ML-DFT-r2SCAN gives InAs(001) with a WSi2 overlayer an interface energy of 1.95 J/m^2.

ML-r2SCAN+rVV10 with HSE06 band edges gives monolayer MoTe2 on Mo(100) (remark: this method failed a lab check) a Schottky barrier Φn of 0.68 eV.

ML-r2SCAN+U predicts that ordered Cs1.75Rb0.25MnF9 (C2/m, monoclinic) has an effective mass of a hole (m*h) of 18.4 m0.

ML-r2SCAN+rVV10 with HSE06 band edges predicts that an O_i center in WO8P2 (C2/m, monoclinic) (remark: further charges may be stable) has a (0/+1) donor level above the valence band of 1.29 eV.

ML-DFT-r2SCAN gives AlCo4C2As (P-6m2, hexagonal) an E_form of 0.04 eV per atom.

ML-PBEsol+U gives CrPdF6 (R-3, rhombohedral) an ε∞ of 4.80.

ML-DFT-r2SCAN gives NbW on amorphous HfSiO4 (remark: a learned potential made the glass; this method failed a lab check) an effective work function (EWF) of 4.10 eV.

ML-DFT-r2SCAN predicts that La11Zn6In6SiRu (P3m1, trigonal) has an estimated E_gap of 0.00 eV.

ML-r2SCAN+rVV10 predicts that the hexagonal AlN(11-20)/rhombohedral Ga2O3(01-12) interface (remark: this method failed a lab check) has a work of separation of 3.88 J/m^2.

ML-DFT-r2SCAN predicts that PbHg2SnRb4O8 (C2, monoclinic) has a shear modulus of 19.0 GPa.

ML-DFT-r2SCAN gives a-Co0.53Fe0.26Al0.14B0.07 (remark: a learned potential made the glass) a density of 7.46 g/cm³.

ML-DFT-r2SCAN predicts that GaAl3K6As13 (P31m, trigonal) has a shear modulus of 15.5 GPa.

ML-r2SCAN+rVV10 with HSE06 band edges gives monolayer BiOBr on an Al(110) electrode (remark: this method failed a lab check) a Schottky barrier Φn of -0.51 eV.

ML-DFT-r2SCAN predicts that K3HPb2SO8 (P21, monoclinic) has a shear modulus of 15.3 GPa.

ML-DFT-r2SCAN gives the (40-1) surface of NaCaSc3GeS4 (Cm) a surface energy γ of 0.57 J/m^2.

ML-DFT-HSE06 gives ordered Al0.5Ga0.5P (R3m, rhombohedral) (remark: without LO-TO splitting) a highest optical phonon frequency at Γ of 448 cm⁻¹.

ML-r2SCAN+rVV10 gives a-La0.65Ba0.22W0.13O1.59 (remark: a learned potential made the glass) an elastic modulus (E) of 61 GPa.

ML-DFT-r2SCAN predicts that the (112) surface of Cu4AgAu3 (I4/mmm) has a WF of 4.67 eV.

ML-DFT-r2SCAN predicts that paired Pd-on-Sr and Sr-on-Pd antisites in Sn4Pd3Sr2 (Fmmm, orthorhombic) (charge: 0) has a formation energy of a close antisite pair of 2.27 eV.

ML-DFT-r2SCAN gives Al3ZnPt4Sr2 (P-6m2, hexagonal) an estimated E_gap of 0.00 eV.

ML-DFT-r2SCAN predicts that AlGaSb2(110) with a C49-TiSi2 overlayer has an interface energy of 1.14 J/m^2.

ML-r2SCAN+rVV10 predicts that the (10-1) surface of Ta3Se5Cl7 (P21/m) (from the bulk band edges) has an IP of 5.70 eV.

ML-r2SCAN+rVV10 with HSE06 band edges gives NiAl(110) on SrMoO4(112) (scheelite structure) a Schottky barrier Φn of 0.85 eV.

ML-HSE06+SOC gives InAlAs (In fraction 0.3125)/In0.9375Ga0.0625As0.8125P0.1875 on a (001) GaAs substrate (remark: this method failed a lab check) a conduction-band edge of the second layer above that of the first layer of -0.78 eV.